Calculated results with some random noise added

Calculations on a substitutional Ti impurity at the Al site (Ti_Al) in alpha-aluminum oxide [R-3c] with approximate hybrid DFT (HSE06) yield a (0/+) thermodynamic transition level above the valence band edge of 3.66 eV.
With approximate hybrid DFT (HSE06), we obtain for Fe on Ga's site next to interstitial Li in wurtzite GaN [P63mc] a (0/+) thermodynamic transition level above the valence band edge of 2.32 eV.
Calculations on Zn on Ga's site next to interstitial H in InGaZnO4 [P2/m] (an ordered alloy) with approximate hybrid DFT (HSE06) yield a (0/+) thermodynamic transition level above the valence band edge of 0.36 eV.
With approximate hybrid DFT (HSE06), we obtain for N on O's site next to N on O's site in HfZrO4 [Pc] (an ordered alloy) a (2+/3+) thermodynamic transition level above the valence band edge of 1.96 eV.
Calculations on the complex formed by a substitutional B atom and Fe in an interstitial position (B_Si–Fe_i) in c-silicon with approximate hybrid DFT (HSE06) yield a (0/+) thermodynamic transition level above the valence band edge of 0.66 eV.
Calculations on the complex formed by a substitutional Ga impurity at the Si site and a substitutional S impurity at the C site (Ga_Si–S_C) in 4H-silicon carbide [P6_3mc] with approximate hybrid DFT (HSE06) yield a (0/+) thermodynamic transition level above the valence band edge of 2.85 eV.
With approximate hybrid DFT (HSE06), we obtain for the complex formed by a substitutional Al impurity at the La site and a missing La atom (Al_La–v_La) in hexagonal lanthana [P-3m1] (remark: the host may rearrange around Al_La–v_La(0); the host may rearrange around Al_La–v_La(-1); Al_La–v_La can rearrange into a lower defect) a (-/0) thermodynamic transition level above the valence band edge of 1.33 eV.
With approximate hybrid DFT (HSE06), we obtain for the complex formed by H in an interstitial position and H in an interstitial position (H_i–H_i) in sinoite (disilicon dinitride oxide) a (0/2+) thermodynamic transition level above the valence band edge of 1.32 eV.
With approximate hybrid DFT (HSE06), we obtain for the complex formed by a substitutional C impurity at the O site and a substitutional Ga impurity at the Si site (C_O–Ga_Si) in low quartz (silica) (remark: C_O–Ga_Si can rearrange into a lower defect) a (-/0) thermodynamic transition level above the valence band edge of 3.41 eV.
Calculations on Si on In's site next to a vacancy of In in bixbyite In2O3 [Ia-3] with approximate hybrid DFT (HSE06) (remark: the host may rearrange around Si_In–v_In(+3); the host may rearrange around Si_In–v_In(+2)) yield a (2+/3+) thermodynamic transition level above the valence band edge of 0.16 eV.
Calculations on a missing O atom (v_O) in cubic scandia [Ia-3] with approximate hybrid DFT (HSE06) yield a (-/0) thermodynamic transition level above the valence band edge of 5.34 eV.
Calculations on the complex formed by a substitutional Cl impurity at the O site and a substitutional Na impurity at the Cu site (Cl_O–Na_Cu) in cuprite copper(I) oxide with approximate hybrid DFT (HSE06) (remark: Cl_O–Na_Cu(-1) has rearranged away from the named sites) yield a (-/+) thermodynamic transition level above the valence band edge of 1.7 eV.
Calculations on Zn on Ga's site next to interstitial Ga in beta-Ga2O3 [C2/m] with approximate hybrid DFT (HSE06) (remark: at or just beyond a band edge in HSE06) yield a (0/2+) thermodynamic transition level above the valence band edge of 4.46 eV.
Calculations on the complex formed by a substitutional C impurity at the S site and a substitutional Re impurity at the Mo site (C_S–Re_Mo) in 2H-molybdenum disulphide [P6_3/mmc] with approximate hybrid DFT (HSE06) yield a (-/0) thermodynamic transition level above the valence band edge of 1.11 eV.
With approximate hybrid DFT (HSE06), we obtain for the complex formed by a substitutional Sn impurity at the Ga site and a missing Ga atom (Sn_Ga–v_Ga) in zinc-blende gallium arsenide (remark: Sn_Ga–v_Ga can rearrange into a lower defect) a (-/0) thermodynamic transition level above the valence band edge of 0.21 eV.
Calculations on a missing B atom (v_B) in hexagonal boron nitride with approximate hybrid DFT (HSE06) (remark: v_B(-3) may not be converged; v_B can rearrange into a lower defect) yield a (3-/2-) thermodynamic transition level above the valence band edge of 3.58 eV.
With approximate hybrid DFT (HSE06), we obtain for the complex formed by a substitutional La impurity at the Zr site and a substitutional Si impurity at the Zr site (La_Zr–Si_Zr) in monoclinic zirconium dioxide (remark: the host may rearrange around La_Zr–Si_Zr(+1); the host may rearrange around La_Zr–Si_Zr(+2)) a (+/2+) thermodynamic transition level above the valence band edge of 0.47 eV.
With approximate hybrid DFT (HSE06), we obtain for the complex formed by a substitutional N impurity at the O site and a substitutional N impurity at the O site (N_O–N_O) in monoclinic hafnia a (2+/3+) thermodynamic transition level above the valence band edge of 2.22 eV.